α-Cr, Al as a dilute alloying solute by ML-DFT-r2SCAN -> solution energy E_sol (elemental solute reference) -0.40 eV
Nd5Ni2Sb in I4/mcm by ML-DFT-r2SCAN -> shear modulus of elasticity 17.5 GPa
ErAuAl4Si2 in R-3m by ML-DFT-r2SCAN -> formation energy per atom -0.46 eV/atom
single-layer ZrSe2 on a TiN(100) electrode by ML-r²SCAN+rVV10 with HSE06 band edges (remark: this method failed a lab check) -> n-type barrier height 0.18 eV
WTc16Ga3Nb3Ta9 in P3m1, Ta_Nb + Nb_Ta antisite pair, charge: 0 by ML-DFT-r2SCAN -> energy cost of swapping two nearby atoms -0.28 eV
TiCoSb(110) with a Ni(111) overlayer by ML-r²SCAN+rVV10 with HSE06 band edges (remark: this method failed a lab check) -> n-type barrier height 0.57 eV
MgZnAs4 in F222, (115) surface, from the bulk band edges by ML-DFT-HSE06 -> ionization potential 5.44 eV
Mg2AgGa2 in C2/m, neutral Ga vacancy, Ga-rich by ML-DFT-r2SCAN -> formation energy 0.80 eV
CdZnBa2SiAs4 in I-42m by ML-r²SCAN+rVV10 (remark: without LO-TO splitting) -> ω_max(Γ) 364 1/cm
SnBe2As2Te in I-4m2, (116)-oriented surface by ML-r²SCAN+rVV10 -> ionization potential 5.32 eV
Be3Zn4CdSe8 in P2_1/c by ML-r²SCAN+rVV10 -> incompressibility 68 GPa
Mg2OF2 in Ibam by ML-GW (G₀W₀@HSE06) -> estimated band-gap energy 8.43 eV
Ta4C3SCl in C2/m by ML-DFT-r2SCAN -> plasma frequency ωp 3.66 eV
ZnGa2O4(110) covered by LaTe(100), lattice match 3 by ML-r²SCAN+rVV10 (remark: this method failed a lab check) -> ideal work of separation 1.76 J/m²
(Ag,Th)Ox-inserted amorphous SiO2/HfO2 (inserted cations: 50% Ag, 50% Th) by ML-DFT-r2SCAN (remark: a learned potential made the glass; this method failed a lab check; the HfO2 is largely crystalline) -> shift in threshold voltage -0.761 V
β-Al0.75In0.25GaO3/β-Al1.25Ga0.75O3 on β-Al0.5Ga1.5O3(010) by an ML model of a dielectric-dependent hybrid + spin-orbit coupling (remark: this method failed a lab check) -> barrier height for holes going from β-Al0.75In0.25GaO3 to β-Al1.25Ga0.75O3 0.10 eV